| Compound | Functional | Remark | Electron barrier [eV] |
|---|---|---|---|
| amorphous Mg0.8Ba0.2O1 on GaSb | ML-r2SCAN with hybrid band edges | a learned potential made the glass; this method failed a lab check | 2.00 |
| 4H-SiC with an amorphous Si$_{0.8}$Ba$_{0.2}$O$_{1.4}$ overlayer | ML-r2SCAN with hybrid band edges | a learned potential made the glass; this method failed a lab check | 2.26 |
| Si with an amorphous Ta$_{0.7}$Ca$_{0.3}$O$_{1.25}$N$_{0.53}$ overlayer | ML-r2SCAN with hybrid band edges | a learned potential made the glass; this method failed a lab check | 0.59 |
| 1L WSe$_{2}$ with an amorphous Al$_{0.9}$Si$_{0.1}$O$_{1.55}$ overlayer | ML-r2SCAN with hybrid band edges | a learned potential made the glass; this method failed a lab check | 1.37 |
| amorphous Al0.9Nb0.1O1.6 on Si | ML-r2SCAN with hybrid band edges | a learned potential made the glass; this method failed a lab check | 1.20 |
| amorphous Ti0.8Sc0.2O1.9 on GaP | ML-r2SCAN with hybrid band edges | a learned potential made the glass; this method failed a lab check | 0.20 |
| GaN with an amorphous Dy$_{0.8}$Hf$_{0.2}$O$_{1.6}$ overlayer | ML-r2SCAN with hybrid band edges | a learned potential made the glass; this method failed a lab check; 4f levels left out | 1.44 |
| 1L WS$_{2}$ with an amorphous Zr$_{0.6}$La$_{0.4}$O$_{1.8}$ overlayer | ML-r2SCAN with hybrid band edges | a learned potential made the glass; this method failed a lab check | 2.66 |
| GaSb with an amorphous Mg$_{2}$Ta$_{2}$O$_{7}$ overlayer | ML-r2SCAN with hybrid band edges | a learned potential made the glass; this method failed a lab check | 1.97 |
| amorphous La0.9Zn0.1O1.45 on 4H-SiC | ML-r2SCAN with hybrid band edges | a learned potential made the glass; this method failed a lab check | 0.03 |
| amorphous P0.6Hf0.4O2.3 on GaN | ML-r2SCAN with hybrid band edges | a learned potential made the glass; this method failed a lab check | 3.71 |
| Ge with an amorphous B$_{0.8}$Si$_{0.2}$O$_{1.6}$ overlayer | ML-r2SCAN with hybrid band edges | a learned potential made the glass; this method failed a lab check | 4.85 |